TaCNH glass (atomic ratio Ta:C:N:H = 37:13:29:21, 1.921 g/cc) by ML-r²SCAN with HSE06's shift (remark: a learned potential made the glass; this method failed a lab check) -> n(633 nm) 2.488
Si–Al–O–N glass (33.2 at.% Si, 7.8 at.% Al, 20.6 at.% O and 38.3 at.% N) by ML-r²SCAN with HSE06's shift (remark: a learned potential made the glass; this method failed a lab check) -> n(633 nm) 1.876
ZnC glass (atomic ratio Zn:C = 38:62, 2.861 g/cc) by ML-r²SCAN with HSE06's shift (remark: a learned potential made the glass; this method failed a lab check) -> n(633 nm) 2.93
Al–B–O–N glass (31.3 at.% Al, 9.3 at.% B, 56.4 at.% O and 3 at.% N) by ML-r²SCAN with HSE06's shift (remark: a learned potential made the glass; this method failed a lab check) -> n(633 nm) 1.656
Hf27.2Ti4.7La1.7O66.4 glass by ML-r²SCAN with HSE06's shift (remark: a learned potential made the glass; this method failed a lab check) -> n(633 nm) 2.127
amorphous Ag44Al43K13 oxide by ML-r²SCAN with HSE06's shift (remark: a learned potential made the glass; this method failed a lab check) -> n(633 nm) 1.890
amorphous 88.9SiO2-7.2La2O3-3.9B2O3 (mol%) by ML-r²SCAN with HSE06's shift (remark: a learned potential made the glass; this method failed a lab check) -> n(633 nm) 1.549
amorphous Al51Fe20Zr15Mg14 oxynitride with 50% N by ML-r²SCAN with HSE06's shift (remark: a learned potential made the glass; this method failed a lab check) -> n(633 nm) 2.131
amorphous Ti81Ga19 oxide by ML-r²SCAN with HSE06's shift (remark: a learned potential made the glass; this method failed a lab check) -> n(633 nm) 2.328
amorphous Si78La12Al10 oxynitride with 38% N by ML-r²SCAN with HSE06's shift (remark: a learned potential made the glass; this method failed a lab check) -> n(633 nm) 1.789
Al34.4Mg7O58.6 glass by ML-r²SCAN with HSE06's shift (remark: a learned potential made the glass; this method failed a lab check) -> n(633 nm) 1.664
NbWH glass (atomic ratio Nb:W:H = 59:18:23, 2.464 g/cc) by ML-r²SCAN with HSE06's shift (remark: a learned potential made the glass; this method failed a lab check) -> n(633 nm) 2.76